tetragonal Be2InAlTe4 (space group #121) by ML-HSE06+D3 => predicted energy gap 1.0 eV
amorphous Zn42Ga31Sn17Sb10 oxide by ML-r²SCAN+rVV10 (remark: a learned potential made the glass) => mass density 5.8 g cm⁻³
NaNdO2 (space group I41/amd) by ML-DFT (r2SCAN) => static dielectric constant ε0 18
non-crystalline W–Si (73 at.% W and 27 at.% Si, mass density 2.324 g cm⁻³) by ML-r²SCAN+rVV10 (remark: a learned potential made the glass) => Young's modulus 252 GPa
Rb3KTl2Cl6 (space group C2/m) by ML-r²SCAN+rVV10 => E_form -1.9 eV atom⁻¹
orthorhombic ScGaIr (space group #74), (211) slab by an ML model of the study of adsorption in HSE06+D4 (starting from r²SCAN's structures) => ΔE_ads(OH) at the HSE06-D4 level -1.7 eV
Sn (100)/olivine-structured BeAl2O4 (100) interface by ML-r²SCAN+rVV10 (remark: this method failed a lab check) => reversible work per unit area to separate the interface into two free surfaces 0.9 J m⁻²
LiNiP3O9 (space group R3) by ML-r²SCAN+U => predicted energy gap 5.0 eV
In0.5625Ga0.4375As0.9375P0.0625–In0.5625Al0.4375As0.5P0.5 heterointerface on a (110) InP substrate by ML-HSE06 + spin-orbit coupling (remark: this method failed a lab check) => conduction band step from the first layer to the second layer 0.5 eV
monoclinic C5H9Br3O2 (space group #11) by ML-r²SCAN+rVV10 => valence-band hole effective mass 4 m0
trigonal ZnZrWO6 (space group #163), T/K = 300 by ML-DFT (r2SCAN) => phonon thermal conductivity of the isotopically pure crystal 2.5 W/(m·K)
Ba0.5Sr0.5ZrO3–PbSnO3 heterointerface on a (001) KTa0.5Sb0.5O3 substrate by an ML model of a dielectric-dependent hybrid + spin-orbit coupling (remark: this method failed a lab check) => conduction band step from the first layer to the second layer -1.5 eV